# ML estimates for possibly hypothetical materials (not first-principles results)

When the point defect N_O in double perovskite Ba₂InSbO₆ is calculated with ML-DD-RSH-CAM (remark: further charges may be stable), the transition level above valence band (0/-1) is 3.39 eV.
We ran ML-r²SCAN with HSE06 band edges on Zn on Ga's site in GaAs (P63mc) (remark: further charges may be stable) and found that its transition level above valence band (0/-1) is 0.02 eV.
When the point defect Si_B in Ba₃(BO₃)As (P6₃/mmc) is calculated with ML-DFT-HSE06 (remark: further charges may be stable), the transition level above valence band (0/-1) is 1.10 eV.
We ran ML-r²SCAN with HSE06 band edges on the point defect Co_Sc in ScAl₃C₃ (P6₃/mmc) (remark: further charges may be stable) and found that its transition level above valence band (0/-1) is 0.19 eV.
We ran ML-r²SCAN with HSE06 band edges on the point defect Cl_O in C₁₈H₁₇NO (P-1) (remark: further charges may be stable) and found that its transition level above valence band (0/-1) is 4.01 eV.
We ran ML-DD-RSH-CAM on the point defect Be_B in BN (P6₃/mmc) (remark: further charges may be stable) and found that its transition level above valence band (0/-1) is 1.61 eV.
We ran ML-DFT-HSE06 on the point defect Li_Cd in Nd₂Cd₆S₉ (P31m) (remark: further charges may be stable; 4f levels left out) and found that its transition level above valence band (0/-1) is 0.31 eV.
We ran ML-DFT-HSE06 on the point defect Mn_La in ZnLa₂SiAs₄ (I-42m) (remark: further charges may be stable) and found that its transition level above valence band (0/-1) is 0.01 eV.
We ran ML-r²SCAN with HSE06 band edges on the point defect V_Eu in NdEuCuS₃ (Pnma) (remark: further charges may be stable; 4f levels left out) and found that its transition level above valence band (0/-1) is 0.44 eV.
When the point defect C_P in GaAlP₂ (P-4m2) is calculated with ML-DFT-HSE06 (remark: further charges may be stable), the transition level above valence band (0/-1) is 0.05 eV.
We ran ML-DFT-HSE06 on the point defect V_P in FeP₂ (Pbam) (remark: further charges may be stable) and found that its transition level above valence band (0/-1) is 1.07 eV.
When O vacancy in Ge3MnO8 (P3221) is calculated with ML-DD-RSH-CAM (remark: further charges may be stable), the transition level above valence band (0/-1) is 5.30 eV.
We ran ML-DFT-HSE06 on the point defect V_Zn in SrZnSe₂ (Cm) (remark: further charges may be stable) and found that its transition level above valence band (0/-1) is 0.60 eV.
When the point defect S_F in NaSc₃TlF₁₃ (P2₁) is calculated with ML-r²SCAN with HSE06 band edges (remark: further charges may be stable), the transition level above valence band (0/-1) is 4.35 eV.
When the point defect Mg_Na in NaCr₃O₈ (C2/m) is calculated with ML-DFT-HSE06 (remark: further charges may be stable), the transition level above valence band (0/-1) is 3.19 eV.
When the point defect Al_Ge in chalcopyrite BeGeP₂ is calculated with ML-DFT-HSE06 (remark: further charges may be stable), the transition level above valence band (0/-1) is 0.05 eV.
When the point defect Pm_Y in La₃YO₆ (C2/m) is calculated with ML-PBE0 (remark: further charges may be stable; 4f levels left out), the transition level above valence band (0/-1) is 5.42 eV.
We ran ML-r²SCAN+rVV10 with HSE06 band edges on the point defect S_W in W₂Se₃S (P3m1) (remark: further charges may be stable) and found that its transition level above valence band (0/-1) is 0.88 eV.
We ran ML-DFT-HSE06 on Si on N's site in AlN (P63mc) (remark: further charges may be stable) and found that its transition level above valence band (0/-1) is 3.00 eV.
We ran ML-DFT-HSE06 on N on O's site in ScAsO4 (I41/amd) (remark: further charges may be stable) and found that its transition level above valence band (0/-1) is 2.67 eV.
When the point defect V_Se in Cu₂MnSiSe₂S₂ (C2) is calculated with ML-DD-RSH-CAM (remark: further charges may be stable), the transition level above valence band (0/-1) is 2.10 eV.
We ran ML-r²SCAN with HSE06 band edges on Eu on Y's site in YSF (P4/nmm) (remark: further charges may be stable) and found that its transition level above valence band (0/-1) is 1.61 eV.
When the point defect Nd_Ca in Ca₂SiO₄ (P2₁/c) is calculated with ML-r²SCAN with HSE06 band edges (remark: further charges may be stable; 4f levels left out), the transition level above valence band (0/-1) is 6.19 eV.